Approximate values from a learned model for materials that may not exist.

Compound  Space group  Case  Functional  Remark  Result
Cr₃Mn₂  I4/mmm, No. 139  (118) facet  ML-r2SCAN+rVV10  -  workfunction 3.99 eV
film of P6₃/mcm Zr₅Si₃(101̄0) on P3̄m1 Mg₃Sb₂(011̄1), lattice match 2  -  -  ML-r2SCAN+rVV10  this method failed a lab check  interfacial work of separation 2.00 J/m²
Lu5Si3 on 6H-SiC(000-1)  -  -  ML-r2SCAN with HSE06 band edges  this method failed a lab check  n-type barrier height 1.06 eV
β-Ga₂O₃(001) with a CrSi overlayer  -  -  ML-DFT (r2SCAN)  -  interfacial energy 1.65 J/m²